# Estimates from a network trained on simulations

Ca2Ge6Ir [Cmce], (001) slab; ML-r²SCAN; surface energy per unit area: 0.99 J/m²
As2AuSb2 [Pnma]; ML-r2SCAN+rVV10; bulk modulus K: 54 GPa
Ac3KNa4S10Y2 [P2/m]; ML-r2SCAN and r2SCAN+rVV10; static relative permittivity: 12.0
GaAs1−xPx (x = 0.8125)/ZnS1−xSex (x = 0.625) heterojunction on In0.3125Ga0.6875As(001); ML-HSE06+SOC (remark: this method failed a lab check); valence band discontinuity ΔE_v (positive if higher in the first layer): 0.75 eV
Ga3Mn [Pm-3m], (111) slab; ML-r²SCAN; E_vac − E_F: 4.30 eV
PS3V2 [Cc]; ML-r²SCAN; bulk modulus K: 70 GPa
Au16Cd8MgSi7Te32 [Pc]; ML-r2SCAN+rVV10; bulk modulus K: 42.9 GPa
AgLaO8W2 [C2/c]; ML-r²SCAN (remark: without LO-TO splitting); top zone-centre optical mode: 914 cm⁻¹
HfInNbO6 [P-31c]; ML-r²SCAN; static relative permittivity: 29.4
cubic LuMg (100)/tetragonal MnF2 (110) stack; ML-r2SCAN+rVV10 (remark: this method failed a lab check); work of separation (WoS): 2.15 J/m²
GaN/a-P0.6Al0.4O2.1 interface; ML-r2SCAN with hybrid band edges (remark: a learned potential made the glass; this method failed a lab check); conduction band discontinuity ΔE_c (positive if higher in the insulator): 4.39 eV
SrLaPb6 [P4/mmm], (111) surface; ML-r²SCAN; E_vac − E_F: 3.52 eV
monolayer HfSe2 on ZrSiS; ML-r2SCAN+rVV10; work of separation without relaxation: 0.27 J/m²
Au2Sr3Tl [Cmmm]; ML-r2SCAN+rVV10; bulk modulus K: 39.7 GPa
HgZrNb2O8 [P2], interstitial Cu; ML-HSE06 (remark: further charges may be stable); E(0/-1) - E_VBM: 3.68 eV
YZn2Sn2 [P4/nmm], (111) surface; ML-r²SCAN; E_vac − E_F: 4.09 eV
Co3HfP2 [C2/m]; ML-r2SCAN, quasi-harmonic to first order; average linear CTE at 300 K (r2SCAN): 8.5 10⁻⁶/K
Nb2Se3 contact on 4H-SiC (0001); ML-r²SCAN; interface energy: 2.09 J/m²
K3Sb3TeS8 [R-3m]; ML-r²SCAN; estimated band gap E_g: 0.79 eV
Zr7Fe2Cu4O21 [Pmmm]; ML-r2SCAN+U; bulk modulus K: 207 GPa
NbGaSi [Cmcm], (010) surface; an ML model of the study of adsorption in HSE06+D4 (starting from r2SCAN's structures); adsorption energy E_ads of CO calculated using HSE06 with the D4 dispersion correction: -1.19 eV
largely disordered IrTl/a-HfO2 gate stack; ML-r²SCAN (remark: a learned potential made the glass); ideal work of separation with unrelaxed surfaces: 0.70 J/m²
CdCl4Cs2 [I4/mmm], (101) slab; ML-r2SCAN+rVV10; surface energy per unit area: 0.26 J/m²
AlFeIrNb [F-43m]; ML-r²SCAN; plasma energy ħω_p: 2.71 eV
Tl3(CO3)F [P63/m]; ML-r²SCAN; static relative permittivity: 17.5
AgZnGaTe3 [Cc], (11-1) surface; ML-r2SCAN+rVV10; ionization potential: 5.31 eV
H3O9P3Rh2 [P6_3/m]; ML-HSE06; clamped-ion dielectric permittivity ε(∞): 3.11
Cu3Au (111)–single-layer GeS interface; ML-r2SCAN+rVV10 with HSE06 band edges (remark: this method failed a lab check); Schottky barrier height for electrons: 1.06 eV
MoSe4Sn [I4mm]; ML-HSE06; estimated band gap E_g: 0.10 eV
melt-quenched amorphous Ta2O5-Sc2O3-TiO2-SrO (molar ratio 59.6:15.8:21.1:3.5); ML-r2SCAN+rVV10 (remark: a learned potential made the glass); formation energy E_f: -3.20 eV/atom
melt-quenched amorphous In2O3-Ga2O3-SiO2 (molar ratio 63.1:17.1:19.8); ML-r²SCAN (remark: a learned potential made the glass); DC dielectric constant: 14.0
Co3GaGe2MgSi [P2_1/c], interchange of one Co atom and one Mg atom, charge: 0; ML-r²SCAN; E_f (close antisite pair): 2.31 eV